Estimates, from a fitted model

For each compound: ML-estimated lattice parameter c [Å]; ML-estimated shear modulus [GPa]; ML-estimated formation enthalpy [eV/atom]; ML-estimated Young's modulus E [gigapascals]
EuSiAu (space group P6₃/mmc, #194): 7.7, 36.9, -0.78, 90
Sr₄Mn₃Si₃O₁₅ (space group P6₃/m, #176): 6.7, 57, -2.95, 140
YbAl₅Rh (space group P4/mmm, #123): 7.5, 68, -0.62, 170
ZnPBO (space group P4/nmm, #129): 13.2, 66, -1.27, 170
EuMnGe (space group P4/nmm, #129): 6.9, 35.9, -0.57, 80
Nd3GaCuSe7 (space group P63): 5.7, 28.9, -1.59, 76
PrSnFe (space group P6₃/mmc, #194): 7.6, 33.6, -0.49, 90
CdRh (space group P4/mmm, #123): 4.19, 56, -0.17, 150